Estimates, from a fitted model

# ML-estimated bulk modulus B [gigapascals]; ML-estimated volume per atom [Å³]; ML-estimated formation enthalpy [eV/atom]
Zn4Er2CN6: 131 12.5 -0.73
SnAs2: 51 23 -0.08
RhCrFe: 185 13.0 -0.11
P4H4NClO6: 18.0 13.1 -1.4
CdLu2Te4: 45.4 33 -1.2
HgS2: 46.2 22 -0.17
SnCu8Te6: 53 22 -0.17
Sc0.35Zr0.65F3.3: 64 15.7 -4.0